Estimates, from a fitted model

# ML-estimated shear modulus [GPa]; ML-estimated compression modulus [gigapascals]
Li<sub>2</sub>SrCo(PO<sub>4</sub>)<sub>2</sub> | 39.9 71
Mg<sub>3</sub>Cr<sub>0.0995</sub>Bi<sub>0.398</sub>Sb<sub>1.4925</sub>Te<sub>0.01</sub> | 15.9 44
RbZnPO4 [R-3] | 20.6 40
Cu<sub>2</sub>Ga<sub>0.08</sub>Ge<sub>0.92</sub>Se<sub>3</sub> | 21.8 48
K<sub>0.25</sub>Na<sub>0.75</sub>F (potassium sodium fluoride) | 25.5 43
Bi1.01Sb0.99Te3 | 19.3 39
Sc4Sn3 | 42.8 73
Ni<sub>0.8</sub>Pt<sub>0.1264</sub>Pd<sub>6.1936</sub>W<sub>0.88</sub> intermetallic | 71 210
Mg2Si0.392Sn0.5Ge0.098Bi0.01 | 39.1 48
Lu<sub>0.9</sub>Yb<sub>0.1</sub> intermetallic | 23.3 42
Zn2C | 87 140
NaDyB2O5 | 40.1 80
Ga(NiB)<sub>2</sub> | 90 190
B<sub>2</sub>Se<sub>3</sub> (diboron triselenide) | 12.1 18
EuNb2SiO8 | 65 120
Gd2Sr [P63/mmc] | 13.7 23
FeTm2O4 | 59 150
ZnSiMo | 98 170
Sm<sub>2</sub>BaAl<sub>2</sub>O<sub>7</sub> (samarium barium aluminum oxide) | 99 160
Ti<sub>3</sub>Si<sub>0.22</sub>Ge<sub>0.78</sub>C<sub>2</sub> | 133 180
Cs<sub>2</sub>Cd<sub>2</sub>SnI<sub>4</sub>Br<sub>6</sub> | 5.8 11
K3Ca3Mo3As12Os13 | 58 110
TiGe<sub>1.6745</sub>Sb<sub>0.2955</sub> | 81 120
Zr<sub>0.885</sub>Ni<sub>0.0045</sub>Cr<sub>0.1075</sub>O<sub>0.0018</sub> (zirconium nickel chromium oxide) | 32.9 90
ZnCS<sub>3</sub> | 14.9 29
Ti<sub>3</sub>InN<sub>2</sub> (titanium indium nitride) | 104 190
Co<sub>2</sub>Al<sub>2</sub>O<sub>5</sub> (cobalt aluminum oxide) | 82 190
K<sub>2</sub>Zn<sub>3</sub> intermetallic | 7.5 17
CrCoIr intermetallic | 153 250
BeB<sub>2</sub>O<sub>4</sub> [Pnma, orthorhombic] | 131 210
Al<sub>0.8</sub>Pt<sub>3.2</sub> intermetallic | 80 260
Zr<sub>0.96</sub>Y<sub>0.04</sub>O<sub>1.971</sub> (zirconium yttrium oxide) | 87 180